Surrogate-model predictions for materials that may not exist (not first-principles results):

[ML-r2SCAN meta-GGA] Y3Ti2In5Pd6Rh4 (Fm-3m): root-mean-square Fermi velocity = 3.43 ×10⁵ m/s
[ML-r2SCAN+rVV10] La₃Sc₉Pb₂C₈ (lanthanum scandium lead carbide) (No. 14): root-mean-square Fermi velocity = 2.88 ×10⁵ m/s
[ML-r2SCAN meta-GGA] Nd₆OsO₁₂ (neodymium osmium oxide) (No. 148): root-mean-square Fermi velocity = 0.702 ×10⁵ m/s
[ML-r2SCAN+rVV10] KPt2In2 (I4/mmm): root-mean-square Fermi velocity = 8.1 ×10⁵ m/s
[ML-r2SCAN meta-GGA] Ca₁₀La₁₅In₃Cu₁₀Bi₂ (No. 140): root-mean-square Fermi velocity = 1.87 ×10⁵ m/s
[ML-r2SCAN meta-GGA] Pd₅TaAs (palladium tantalum arsenide) (No. 123): root-mean-square Fermi velocity = 2.72 ×10⁵ m/s
[ML-r2SCAN meta-GGA] Cu-Rh-Pd compound Cu₃Rh₂Pd (No. 123): root-mean-square Fermi velocity = 3.87 ×10⁵ m/s
[ML-r2SCAN meta-GGA] Ho₅Er₅Cr₄Si₄ (holmium erbium chromium silicide) (No. 193): root-mean-square Fermi velocity = 1.81 ×10⁵ m/s
[ML-r2SCAN meta-GGA] GeAu6Ru (P2/c): root-mean-square Fermi velocity = 5.30 ×10⁵ m/s
[ML-r2SCAN meta-GGA] Sc-Mn-V compound Sc₅MnV₄ (No. 123): root-mean-square Fermi velocity = 2.31 ×10⁵ m/s
[ML-r2SCAN meta-GGA] CaLa₂HfMg₃Ga₂Ge₃ (No. 115): root-mean-square Fermi velocity = 4.28 ×10⁵ m/s
[ML-r2SCAN meta-GGA] Ca-Al-Pd-Pt compound Ca₃Al₉Pd₄Pt₈ (No. 164): root-mean-square Fermi velocity = 6.08 ×10⁵ m/s
[ML-r2SCAN meta-GGA] Mg-Sn-Bi compound MgSnBi₁₂ (No. 166): root-mean-square Fermi velocity = 6.91 ×10⁵ m/s
[ML-r2SCAN meta-GGA] La₈CoORu₂ (No. 10): root-mean-square Fermi velocity = 2.56 ×10⁵ m/s
[ML-r2SCAN meta-GGA] Ta-Zn-Al compound TaZn₄Al (No. 187): root-mean-square Fermi velocity = 6.17 ×10⁵ m/s
[ML-r2SCAN meta-GGA] MnRh2Cu2 (C2/m): root-mean-square Fermi velocity = 2.99 ×10⁵ m/s
[ML-r2SCAN meta-GGA] Ca4NiPd3 (Pm): root-mean-square Fermi velocity = 4.18 ×10⁵ m/s
[ML-r2SCAN meta-GGA] Hf-Zr-Pt compound Hf₃Zr₂Pt₃ (No. 193): root-mean-square Fermi velocity = 2.61 ×10⁵ m/s
[ML-r2SCAN meta-GGA] Nb₈Ge₅P (No. 139): root-mean-square Fermi velocity = 3.41 ×10⁵ m/s
[ML-r2SCAN+U] AgCu3Cr4O12 (Im-3): root-mean-square Fermi velocity = 1.46 ×10⁵ m/s
[ML-r2SCAN meta-GGA] MgCo₆Ge₆ (magnesium cobalt germanide) (No. 71): root-mean-square Fermi velocity = 4.46 ×10⁵ m/s
[ML-r2SCAN meta-GGA] ErZn (Cmcm): root-mean-square Fermi velocity = 4.17 ×10⁵ m/s
[ML-r2SCAN meta-GGA] Sc-Pd-Ir compound ScPdIr₆ (No. 12): root-mean-square Fermi velocity = 3.28 ×10⁵ m/s
[ML-r2SCAN+rVV10] Pt₃P₄ (platinum phosphide) (No. 1): root-mean-square Fermi velocity = 3.87 ×10⁵ m/s
[ML-r2SCAN meta-GGA] Au-Al-Pt compound Au₂Al₈Pt₃ (No. 65): root-mean-square Fermi velocity = 8.6 ×10⁵ m/s
[ML-r2SCAN meta-GGA] Ba₃RaSiO (No. 63): root-mean-square Fermi velocity = 2.55 ×10⁵ m/s
[ML-r2SCAN+rVV10] NbSbGa3 (P21/c): root-mean-square Fermi velocity = 4.27 ×10⁵ m/s
[ML-r2SCAN meta-GGA] Nb-Sn-Cr compound Nb₂Sn₃Cr₄ (No. 164): root-mean-square Fermi velocity = 2.83 ×10⁵ m/s
[ML-r2SCAN meta-GGA] LaCoIrAs₂ (lanthanum cobalt iridium arsenide) (No. 119): root-mean-square Fermi velocity = 3.65 ×10⁵ m/s
[ML-r2SCAN meta-GGA] Hf-Au compound HfAu₅ (No. 123): root-mean-square Fermi velocity = 6.89 ×10⁵ m/s
[ML-r2SCAN meta-GGA] Co-Mn-Pd compound Co₁₄MnPd (No. 38): root-mean-square Fermi velocity = 4.12 ×10⁵ m/s
[ML-r2SCAN+rVV10] Eu₆C₂O (No. 12): root-mean-square Fermi velocity = 1.70 ×10⁵ m/s